interface of Cd0.1875Mg0.8125S0.5Te0.5 with Hg0.4375Zn0.125Mg0.4375S0.75Te0.25 grown on InSb(110) | ML-HSE06+SOC (remark: this method failed a lab check) | valence band offset (first layer relative to the second layer) -0.2 eV
arsenic(01-12)–1L zirconium disulfide interface | ML-r2SCAN+rVV10 with HSE06 band edges (remark: this method failed a lab check) | electron injection barrier 0.3 eV
hexagonal cadmium sulfide (10-10) covered by calcium selenide (100) | ML-r2SCAN+rVV10 with HSE06 band edges | valence band offset (film relative to the substrate) 0.4 eV
NaLiAs14 [P2_1/c] | ML-r2SCAN | effective mass of a hole (m*h) 1.2 m₀